Estimates, from a fitted model

Each compound, then its ML-estimated formation enthalpy [eV/atom]
TbOBr, -3.27
BiMg2, -0.27
Ba5As3H, -1.12
La4NiO7, -3.30
Fe3RhBr9, -0.72
CaSe2, -1.49
Rb4ZrO5, -2.14
MgGa4, -0.09